Neural-network predictions for real and hypothetical materials.

Formula  Space group  Case  Functional  C$_v$-weighted anharmonic phonon linewidth as % of frequency
MgZnSiCN4  C2/c  at 300 K  ML-r2SCAN  1.39
As2 O12 V1 Y3  R$\bar{3}$  T/K = 300  ML-r2SCAN  3.13
In3 La5 Ni4 O23 Ru3  Cm  T/K = 300  ML-r2SCAN+U  2.65
Cd1 Ge1 Li2 Se2 Te2  Fmm2  T/K = 300  ML-r2SCAN+rVV10  1.87
F8 Li2 Ni3  C2/m  T/K = 300  ML-r2SCAN+U  2.26
Ba2 Ca1 O6 Se1  Fm$\bar{3}$m  T/K = 300  ML-r2SCAN  1.60
Y2Te3  P-31m  at 300 K  ML-r2SCAN+rVV10  1.23
Hg1 Nb2 O5  Cmcm  T/K = 300  ML-r2SCAN+U  4.19
SrSnN2  P21/m  at 300 K  ML-r2SCAN  2.20
Cs1 N3 Zr2  P6$_3$/mmc  T/K = 300  ML-r2SCAN  1.69
AgCa2GaS4  I-42m  at 300 K  ML-r2SCAN  5.22
As2 Ba1  I4$_1$22  T/K = 300  ML-r2SCAN+rVV10  1.92